Machine-learning estimates, not calculations

surrogate r2SCAN+rVV10 gives Na (111) covered by YZn (100) a work per unit area to separate the interface into two free surfaces of 1.16 J/m².
surrogate r2SCAN+rVV10 predicts that K2Se3 (110) covered by Al (111) (remark: this method failed a lab check: work of separation) has a work per unit area to separate the interface into two free surfaces of 0.94 J/m².
surrogate r2SCAN+rVV10 gives Pd4S (110) covered by Cu2GeTe3 (010) a work per unit area to separate the interface into two free surfaces of 1.84 J/m².
surrogate r2SCAN+rVV10 gives ZnO (10-10) covered by CrB (111) (remark: this method failed a lab check: work of separation) a work per unit area to separate the interface into two free surfaces of 1.71 J/m².
surrogate r2SCAN+rVV10 predicts that BaAg2 (011) covered by Ti3O (10-10) has a work per unit area to separate the interface into two free surfaces of 1.69 J/m².
surrogate r2SCAN+rVV10 predicts that ZnO (11-20) covered by cubic C (110) has a work per unit area to separate the interface into two free surfaces of 1.74 J/m².
surrogate r2SCAN+rVV10 gives ScNiBi (110) covered by LaRh2 (110) (remark: this method failed a lab check: work of separation) a work per unit area to separate the interface into two free surfaces of 2.47 J/m².
surrogate r2SCAN+rVV10 gives SiC (110) [F-43m] covered by LaOS (201) a work per unit area to separate the interface into two free surfaces of 1.7 J/m².
surrogate r2SCAN+rVV10 predicts that Al5C3N (0001) covered by PdCu3 (111) (remark: this method failed a lab check: work of separation) has a work per unit area to separate the interface into two free surfaces of 1.76 J/m².
surrogate r2SCAN+rVV10 predicts that Au (111) covered by Zr3AlN (010) has a work per unit area to separate the interface into two free surfaces of 3.95 J/m².
surrogate r2SCAN+rVV10 gives Ba3P4 (100) covered by Rb2CaH4 (001) a work per unit area to separate the interface into two free surfaces of 0.36 J/m².
surrogate r2SCAN+rVV10 gives Hf (0001) covered by Ni5Ge3 (110) a work per unit area to separate the interface into two free surfaces of 4.2 J/m².